Task: estimate the ML-r²SCAN result for Mg₆ZrGa₂ (P-62m).
Answer: estimated energy gap 0.0 eV